# A fitted model's guesses for real and hypothetical materials (not first-principles results)

When a Smᵢ center in SmPaO₄ (space group Fd3̄m, cubic) (in the growth that favours it most) is calculated with ML-r2SCAN+rVV10 with HSE06 band edges (remark: further charges may be stable), the formation energy with Fermi level in mid gap is 1.9 eV. We ran ML-r2SCAN with HSE06 band edges on a Cr(Ca) center in MgCaSi (space group Pnma, orthorhombic) (in the growth that favours it most) (remark: further charges may be stable) and found that its formation energy with Fermi level in mid gap is 1.2 eV. We ran ML-r2SCAN with HSE06 band edges on a Cl(O) center in C₁₂H₁₀O₄S₂ (space group Cm, monoclinic) (in the growth that favours it most) (remark: further charges may be stable) and found that its formation energy with Fermi level in mid gap is 1.7 eV. When a Dy(Ba) center in BTO (space group R3̄c, rhombohedral) (in the growth that favours it most) is calculated with ML-r2SCAN with HSE06 band edges (remark: further charges may be stable), the formation energy with Fermi level in mid gap is -0.7 eV. When a B(Si) center in orthorhombic antiperovskite Ca₃SiO (space group Pnma, orthorhombic) (in the growth that favours it most) is calculated with ML-r2SCAN with HSE06 band edges (remark: further charges may be stable), the formation energy with Fermi level in mid gap is 2.1 eV. We ran ML-r2SCAN+rVV10 with HSE06 band edges on Br on Te's site in Ag2Ga2TeSe3 (space group C2) (in the growth that favours it most) (remark: further charges may be stable) and found that its formation energy with Fermi level in mid gap is 0.7 eV. We ran ML-r2SCAN with HSE06 band edges on a Ho(Y) center in SrYO(BO₃) (space group Pnma, orthorhombic) (in the growth that favours it most) (remark: further charges may be stable) and found that its formation energy with Fermi level in mid gap is 0.1 eV. When an Oᵢ center in HfZr₄O₁₀ (space group P1̄, triclinic) (in the growth that favours it most) is calculated with ML-r2SCAN with HSE06 band edges (remark: further charges may be stable), the formation energy with Fermi level in mid gap is 1.6 eV.